Formula  Symmetry  System  Functional  Remark  Result
BaGe contact on ZnTe(001)  -  -  ML-r²SCAN with HSE06 band edges  this method failed a lab check  electron barrier height 0.6 eV
cubic Zn$_{8}$Te$_{7}$Se  F$\bar{4}$3m, no. 216  Se$_\text{i}$ migration, path: the easiest  ML-HSE06 on a learned potential's paths  -  activation energy for migration 0.6 eV
(Al$_{2}$O$_{3}$)$_{0.708}$(Lu$_{2}$O$_{3}$)$_{0.179}$(TiO$_{2}$)$_{0.113}$ glass  -  -  ML-r²SCAN with HSE06's shift  a learned potential made the glass; this method failed a lab check  estimated Tauc gap 4.5 eV
4H-type SiC(11$\bar{2}$0) covered by Ag(001)  -  -  ML-r²SCAN+rVV10 with HSE06 band edges  -  electron barrier height 1.5 eV
monoclinic C$_{8}$H$_{12}$ClN$_{3}$O$_{3}$S  P2$_{1}$, no. 4  -  ML-HSE06  -  estimated electronic band gap 4.3 eV
KTa$_{0.5}$Nb$_{0.5}$O$_{3}$/La$_{0.5}$Y$_{0.5}$ScO$_{3}$ heterojunction, pseudomorphic on GdScO$_{3}$(001)  -  -  an ML model of a dielectric-dependent hybrid+SOC  this method failed a lab check  band offset VBM(KTa$_{0.5}$Nb$_{0.5}$O$_{3}$) − VBM(La$_{0.5}$Y$_{0.5}$ScO$_{3}$) 0.0 eV
Pb-terminated PbTiO$_{3}$(100) covered by La(001)  -  -  ML-r²SCAN+rVV10  this method failed a lab check  work of separation (WoS) 1.6 J m⁻²
Ag(111)–1L GaS interface  -  -  ML-r²SCAN+rVV10 with HSE06 band edges  this method failed a lab check  electron barrier height 0.5 eV
Ca2GaMnO5  Cm  at 300 K  ML-r²SCAN+U  -  κ$_{L}$ (isotopically pure) 3 W m⁻¹ K⁻¹
Sc$_{2}$Pt contact on ZnO(0001)  -  -  ML-r2SCAN  -  γ$_{int}$ -5.5 J m⁻²
CaAgScS3  P21/m  S migration by the interstitial mechanism, path: the easiest  ML-HSE06 on a learned potential's paths  -  activation energy for migration 0.5 eV
Ge$_{47}$As$_{24}$Se$_{29}$ glass  -  -  ML-r²SCAN with HSE06's shift  a learned potential made the glass; this method failed a lab check  estimated Tauc gap 0.6 eV
amorphous Si57Sc31Ir12 oxynitride with 22% N  -  -  ML-r2SCAN  a learned potential made the glass  formation energy -2.6 eV/atom
orthorhombic Ag$_{6}$Se  Pnma, no. 62  -  ML-r²SCAN+rVV10  -  formation energy from the elements 0.0 eV/atom
Tc$_{3}$Ti electrode on a-SiO$_{2}$  -  -  ML-r2SCAN  a learned potential made the glass  unrelaxed W$_{sep}$ 2.0 J m⁻²
monoclinic SnGeSeS  P2$_{1}$/m, no. 11  -  ML-HSE06  -  estimated electronic band gap 1.2 eV
tetragonal Fe$_{3}$Ti$_{2}$TaSe$_{3}$  P$\bar{4}$2m, no. 111  -  ML-r2SCAN  -  shear modulus G 52 GPa
hexagonal Mn$_{2}$CoS$_{5}$  P6$_{4}$22, no. 181  -  ML-r²SCAN+rVV10  -  estimated electronic band gap 0.0 eV
(SnO$_{2}$)$_{0.907}$(Sc$_{2}$O$_{3}$)$_{0.093}$ glass  -  -  ML-r²SCAN+rVV10  a learned potential made the glass  gravimetric density 6.2 g/cc
Al3SbP2  Cmc21  P and Al on each other's sites, charge: 0  ML-r²SCAN+rVV10  -  defect formation energy E$_{form}$ of a closely spaced antisite pair 3.8 eV
P63/mmc Tc(10-11) on P63/mmc Mg(0001)  -  -  ML-r²SCAN+rVV10  this method failed a lab check  work of interfacial separation 2.9 J m⁻²
amorphous Si39Sc26Al24Y11 oxynitride with 26% N  -  -  ML-r2SCAN  a learned potential made the glass  estimated electronic gap counting tail states 3.3 eV
(ZrO$_{2}$)$_{0.684}$(P$_{2}$O$_{5}$)$_{0.316}$ glass  -  -  ML-r²SCAN with HSE06's shift  a learned potential made the glass; this method failed a lab check  estimated Tauc gap 5.6 eV
triclinic Ca$_{4}$Ti$_{4}$GeSn$_{3}$O$_{20}$  P1, no. 1  -  ML-r2SCAN  -  average electron effective mass 1.6 m₀